Estimates, from a fitted model

# ML-estimated average atomic volume [Å³]; ML-estimated shear modulus [GPa]
Ta2CuB2H6O12 = 9.6 37.4
RbCdPO4 = 15.1 24.2
HgAg2Se2 = 23 13.7
CsInBr4 = 39 5.1
MgAs = 22 31.1
Cl2C5O9N8 (#2) = 13.9 5.9
K2Zn(SnO3)2 = 14.5 42.8
NaLaSe2O8 = 13.7 28.9
Pr(HF)(LuF4)2F = 12.2 35.4
AgNa2P = 22 16.3
LiZn2BO4 = 10.6 39.3
Cu2Ge14H14F5 = 14.7 15.7
TlSbO2 = 19.5 14.9
CdBaClPd2 = 23 21.2
Ca3In = 35 14.6
KBi3Sb4Se6S5 = 27 15.8